Estimated by a model fitted to DFT

Cmmm Nb5B6(010) on P-3m1 Sc2C(01-11) by surrogate r²SCAN+rVV10 -> work of separation per unit area 4.27 J/m²
ZrB12 (100) (Fm-3m) grown on ZrRu (100) (Pm-3m) by surrogate r²SCAN+rVV10 -> work of separation per unit area 4.3 J/m²
Pt2Ge3 (100) (Pnma) grown on NdMg2 (111) (Fd-3m) by surrogate r²SCAN+rVV10 -> work of separation per unit area 3.12 J/m²
Er (0001) (P6_3/mmc) grown on SrSn (001) (Cmcm) by surrogate r²SCAN+rVV10 -> work of separation per unit area 1.63 J/m²
BaS (100) (Fm-3m) grown on Ag2O (110) (Pn-3m) by surrogate r²SCAN+rVV10 -> work of separation per unit area 1.22 J/m²
WSi2 (001) (I4/mmm) grown on BaS (100) (Fm-3m) by surrogate r²SCAN+rVV10 (remark: this method failed a lab check: work of separation) -> work of separation per unit area 0.81 J/m²
Al (111) (Fm-3m) grown on Pd16S7 (110) (I-43m) by surrogate r²SCAN+rVV10 -> work of separation per unit area 3.31 J/m²
W5Si3 (101) (I4/mcm) grown on AlF3 (0001) (R-3c) by surrogate r²SCAN+rVV10 (remark: this method failed a lab check: work of separation) -> work of separation per unit area 0.6 J/m²
R-3m B6P(0001) on R-3c LaAlO3(0001) by surrogate r²SCAN+rVV10 -> work of separation per unit area 2.26 J/m²
Fm-3m Cu(111) on Pnma Ca3SiO(001) by surrogate r²SCAN+rVV10 (remark: this method failed a lab check: work of separation) -> work of separation per unit area 1.43 J/m²
Sn (100)/NbSi2 (11−21) (C40 structure) stack by surrogate r²SCAN+rVV10 (remark: this method has passed no lab check, and failed one on pairs that react) -> interface separation energy 1.76 J/m²
Mg(0001) on TaC(110) (rock salt structure) by surrogate r²SCAN+rVV10 (remark: this method has passed no lab check, and failed one on pairs that react) -> interface separation energy 3.01 J/m²